Predictions of a model fitted to DFT (not calculations).

At the ML-r²SCAN+U level, Cu₃NiO(PO₄)₂ in P2₁/c (remark: without LO-TO splitting) shows a highest optical phonon frequency at Γ of 1129 1/cm.

At the ML-DFT-r2SCAN level, Zr9Sc2Nb4C6N11 in R3m shows a predicted E_g of 0.0 eV.

At the ML-r²SCAN+rVV10 level, HfO₂(100) (Pca2₁) grown on AgCd₂GaS₄(100) (Pmn2₁) (remark: this method failed a lab check) shows a work of separation W_sep of 0.8 J m-2.

According to ML-DFT-r2SCAN, the Y–V exchange defect in YVO₄ in I4₁/a (charge: 0) has a close anti-site pair energy of 4.7 eV.

At the ML-DFT-r2SCAN level, a neutral scandium-site vacancy (V(Sc)) in ScMg₂Ni in Cmcm (in the scandium-rich limit) shows a formation enthalpy of 2.5 eV.

At the ML-DFT-HSE06 level, PbSnSe₂ in Pmmn shows a predicted E_g of 0.4 eV.

At the ML-r²SCAN+rVV10 level, KHf₂₀Te₈H in P2/c shows a predicted E_g of 0.0 eV.

At the ML-DFT-r2SCAN level, Y at infinite dilution in body-centered cubic V shows a solution energy referenced to the solute's elemental chemical potential of 2.6 eV.

According to ML-r²SCAN+rVV10, bilayer ZrSeS (remark: this method failed a lab check) has an ideal work of separation of 0.28 J m-2.

According to ML-DFT-r2SCAN, largely disordered PbW on amorphous Al2O3 with 7 O/nm² between them (remark: a learned potential made the glass; this method failed a lab check) has a gate electrode EWF of 4.7 eV.

According to ML-DFT-r2SCAN, an amorphous SiO₂–HfO₂ dielectric stack incorporating a layer of Ga–Sn–O with cation fractions of 75% Ga and 25% Sn (remark: a learned potential made the glass; this method failed a lab check; the HfO2 is largely crystalline) has a threshold-voltage change (ΔV_TH) of 0.08 V.

At the ML-r²SCAN+rVV10 with HSE06 band edges level, monolayer MoSi₂N₄ supported on NbC(100) (remark: this method failed a lab check) shows an electron barrier height of 0.0 eV.

According to ML-r²SCAN+rVV10, Ru(0001) on WSi2(101) (molybdenum disilicide structure) (remark: this method failed a lab check) has a work of separation W_sep of 4.7 J m-2.

At the ML-r²SCAN+rVV10 level, a-Nb₅₀Ge₄₃Sb₇ (remark: a learned potential made the glass) shows a density of 7.6 g/cc.

According to ML-r²SCAN+rVV10 with HSE06 band edges, La₂O₂S(011̄1) (P3̄m1) grown on LiO(112̄0) (P6₃/mmc) has a valence band offset (La₂O₂S relative to LiO) of 0.9 eV.

At the ML-DFT-r2SCAN level, Tl₂Zr(PO₄)₂ in P3̄ shows a predicted E_g of 4.6 eV.

At the ML-DFT-r2SCAN level, SrAu₄S₇ in Pmn2₁ (remark: without LO-TO splitting) shows a highest optical phonon frequency at Γ of 408 1/cm.

According to ML-r²SCAN+U, SrMn(PaO₄)₂ in C2/m has a G-modulus of 67 GPa.

According to ML-r²SCAN+rVV10, Fr₂AmO₄ in I4/mmm has a static dielectric constant κ of 13.

At the ML-r²SCAN with HSE06 band edges level, a substitutional aluminum impurity at the magnesium site (Al(Mg)) in Mg₅(BO₃)₃F in Pnma (growth conditions giving the lowest defect formation energy) (remark: further charges may be stable) shows a defect formation energy at mid-gap of 0.2 eV.

At the ML-r²SCAN+D3 level, a-Ge₁₃As₃₂Se₅₅ (remark: a learned potential made the glass) shows a predicted band gap excluding tail states of 1.7 eV.

At the ML-r²SCAN+rVV10 level, monolayer WSi₂N₄ supported on TiC(100) shows a rigid work of separation of 0.4 J m-2.

At the ML-DFT-r2SCAN level, Lu3Ir2Ga9 in Imm2 shows an intrinsic resistivity at 300 K of 51 micro-ohm cm.

At the ML-DFT-r2SCAN level, crystalline TcTi on amorphous Al2O3 (remark: a learned potential made the glass; this method failed a lab check) shows a gate electrode EWF of 4.1 eV.

At the ML-DFT-r2SCAN level, V₅Cr₄Ru in P4/mmm shows a heat of formation of -0.1 eV per atom.

According to ML-r²SCAN+rVV10, CaCr₃HNO₁₃ in P2₁/c has an effective mass of a hole (m*_h) of 15 m₀.

According to ML-DFT-r2SCAN, a SrMg₃Sc₂Sb₂O₁₂(323̄) slab in P1 has a γ_surf of 1.5 J m-2.

According to ML-DFT-r2SCAN, a Ge₉S₂(110) slab in I4₁/amd has a WF of 4.8 eV.

According to ML-HSE06 with spin–orbit coupling, Zn0.4375Cd0.5625Se/In0.625Ga0.375As0.8125Sb0.1875 on InP(001) (remark: this method failed a lab check) has a conduction band offset (In₀.₆₂₅Ga₀.₃₇₅As₀.₈₁₂₅Sb₀.₁₈₇₅ relative to Zn₀.₄₃₇₅Cd₀.₅₆₂₅Se) of -0.2 eV.

At the ML-r²SCAN+rVV10 with HSE06 band edges level, MgI₂(0001) (P3̄m1) grown on BaSnO₃(100) (Pm3̄m), fit 2 shows a valence band offset (MgI₂ relative to BaSnO₃) of -0.1 eV.

According to ML-r²SCAN+U, a La₂RaO₄(010) slab in Cmce has a γ_surf of 0.7 J m-2.

According to ML-r²SCAN+rVV10, SnSe(100) (Pnma) grown on ZrO₂(111) (Fm3̄m) (remark: this method failed a lab check) has a work of separation W_sep of 0.4 J m-2.